Surrogate-model predictions for known or invented materials (not calculations).

Mg3CdGa4Sb4Te3S (space group P-1) by ML-HSE06+D3 => estimated band gap 1.4 eV
BaZrO3 (100) [Pm-3m] on GdInO3 (10-10) [P63cm] by ML-r²SCAN+rVV10 with HSE06 band edges (remark: 4f levels left out) => valence offset (film less substrate) 0.0 eV